SrPt₃Si₂ (101̄3) surface (#191) by ML-r2SCAN meta-GGA → γ_surf 0.7 J m⁻²
La5BiSb4 (R-3m), (01-15) surface by ML-r2SCAN+rVV10 → γ_surf 0.8 J m⁻²
La₂SiAs (130) surface (#63) by ML-r2SCAN meta-GGA → γ_surf 0.7 J m⁻²
La₆Ge₃S₁₄ (011̄1) surface (#143) by ML-r2SCAN+rVV10 → γ_surf 0.7 J m⁻²
Mg₈Hg₃GeO₁₂ (11̄0) surface (#1) by ML-r2SCAN meta-GGA → γ_surf 0.7 J m⁻²
Mg₂Al₂Ge₆C₇O₃ (112̄2) surface (#164) by ML-r2SCAN+rVV10 → γ_surf 2.7 J m⁻²
Li₅Hf₃Se₈ (111) surface (#212) by ML-r2SCAN+rVV10 → γ_surf 0.7 J m⁻²
Pd₃Ag₂Se (221) surface (#213) by ML-r2SCAN meta-GGA → γ_surf 0.9 J m⁻²